A fitted model's guesses for known or invented materials (not calculations)

When Na4Ti2Cr3Bi2F25 (P21) (at 300 K) is calculated with ML-r2SCAN+U, the thermal diffusivity due to phonons is 0.374 mm²/s.
We ran ML-r²SCAN on CaGaAsO (P63mc) (at 300 K) and found that its thermal diffusivity due to phonons is 4.2 mm²/s.